an ML model of the study of a defect (r²SCAN, against HSE06's band edges) gives Si substituting for Ga (Si_{Ga}) in Ba5Ga6O14 [P21/c] (remark: further charges may be stable) a defect formation energy E_f (EF at midgap, most favorable chemical potentials) of -0.4 eV. ML-r²SCAN with HSE06 band edges gives a Ta-on-K antisite defect (Ta_{K}) in K8Ta2O9 [P-1] (in the growth limit that most favours this defect) (remark: further charges may be stable) an E_form (EF at midgap) of 1.1 eV. ML-r²SCAN with HSE06 band edges predicts that Zn substituting for Cu (Zn_{Cu}) in Cu2HfTe2Se [C2/m] (in the growth limit that most favours this defect) (remark: further charges may be stable) has an E_form (EF at midgap) of 1.0 eV. ML-r²SCAN with HSE06 band edges gives La substituting for Ba (La_{Ba}) in Ba2Si3O8 [P21/c] (in the growth limit that most favours this defect) (remark: further charges may be stable) an E_form (EF at midgap) of -0.7 eV. an ML model of the study of a defect (r²SCAN+rVV10, against HSE06's band edges) gives V on Mg's site in MgTe [P63/mmc] (remark: further charges may be stable) a defect formation energy E_f (EF at midgap, most favorable chemical potentials) of 0.4 eV. ML-r²SCAN+rVV10 with HSE06 band edges predicts that the Sb self-interstitial (Sb_{i}) in Sr3LuSb3 [Cmce] (in the growth limit that most favours this defect) (remark: further charges may be stable) has an E_form (EF at midgap) of 1.8 eV. an ML model of the study of a defect (r²SCAN, against HSE06's band edges, with one trapped carrier's self-interaction removed) predicts that interstitial Zn (Zn_{i}) in CaZrO3 [Pnma] (remark: further charges may be stable) has a defect formation energy E_f (EF at midgap, most favorable chemical potentials) of 1.9 eV. ML-r²SCAN with HSE06 band edges predicts that F on Te's site in Zn2TeS [Cm] (in the growth that favours it most) (remark: further charges may be stable) has an E_form (EF at midgap) of 1.3 eV. ML-r²SCAN with HSE06 band edges predicts that O on S's site in CdS [F-43m] (in the growth that favours it most) (remark: further charges may be stable) has an E_form (EF at midgap) of 0.6 eV. ML-r²SCAN with HSE06 band edges gives interstitial H in Bi2GeO5 [Cmc21] (in the growth that favours it most) (remark: further charges may be stable) an E_form (EF at midgap) of 0.4 eV. ML-r²SCAN with HSE06 band edges gives a Ba vacancy (V_{Ba}) in BaY2O4 [Pmmn] (in the growth limit that most favours this defect) (remark: further charges may be stable) an E_form (EF at midgap) of 0.4 eV. an ML model of the study of a defect (r²SCAN, against HSE06's band edges) gives Al on Ti's site in TiV2O7 [Pa-3] (remark: further charges may be stable) a defect formation energy E_f (EF at midgap, most favorable chemical potentials) of 0.8 eV. ML-r²SCAN with HSE06 band edges gives a Cd vacancy (V_{Cd}) in MgCdO2 [Pmmn] (in the growth limit that most favours this defect) (remark: further charges may be stable) an E_form (EF at midgap) of 1.7 eV. an ML model of the study of a defect (r²SCAN, against HSE06's band edges) predicts that Ge on As's site in AgAsO2F2 [Cmmm] (remark: further charges may be stable) has a defect formation energy E_f (EF at midgap, most favorable chemical potentials) of 0.9 eV. ML-r²SCAN with HSE06 band edges predicts that vanadium substituting for Ru in Na2RuO3 [C2/m] (in the growth limit that most favours this defect) (remark: further charges may be stable) has an E_form (EF at midgap) of 0.8 eV. ML-r²SCAN with HSE06 band edges gives N substituting for S (N_{S}) in stannite Cu2MgSnS4 (in the growth limit that most favours this defect) (remark: further charges may be stable) an E_form (EF at midgap) of 2.7 eV. ML-r²SCAN with HSE06 band edges gives a Cu vacancy (V_{Cu}) in Cu3PSe3S [Cm] (in the growth limit that most favours this defect) (remark: further charges may be stable) an E_form (EF at midgap) of -0.3 eV. ML-r²SCAN with HSE06 band edges predicts that Sb substituting for Sn (Sb_{Sn}) in Mn2SnSiO6 [Cmmm] (in the growth limit that most favours this defect) (remark: further charges may be stable) has an E_form (EF at midgap) of 0.2 eV. ML-r²SCAN with HSE06 band edges predicts that the Ca self-interstitial (Ca_{i}) in Ca2SnO4 [Pbam] (in the growth limit that most favours this defect) (remark: further charges may be stable) has an E_form (EF at midgap) of 2.4 eV. ML-r²SCAN with HSE06 band edges predicts that Pr substituting for As (Pr_{As}) in Sn3(AsO4)2 [P21/c] (in the growth limit that most favours this defect) (remark: further charges may be stable) has an E_form (EF at midgap) of 2.0 eV. ML-r²SCAN with HSE06 band edges gives Na substituting for Ca (Na_{Ca}) in Ca2Si [Pnma] (in the growth limit that most favours this defect) (remark: further charges may be stable) an E_form (EF at midgap) of 0.3 eV. ML-r²SCAN with HSE06 band edges predicts that Nb substituting for Ge (Nb_{Ge}) in SnGeO4 [I41md] (in the growth limit that most favours this defect) (remark: further charges may be stable) has an E_form (EF at midgap) of -0.5 eV. an ML model of the study of a defect (r²SCAN+rVV10, against HSE06's band edges) predicts that vanadium substituting for Sn in MgSnAsP [I212121] (remark: further charges may be stable) has a defect formation energy E_f (EF at midgap, most favorable chemical potentials) of 2.0 eV. ML-r²SCAN+rVV10 with HSE06 band edges gives Ru substituting for Ca (Ru_{Ca}) in anti-Ruddlesden–Popper Ca4Bi2O (in the growth limit that most favours this defect) (remark: further charges may be stable) an E_form (EF at midgap) of 2.4 eV.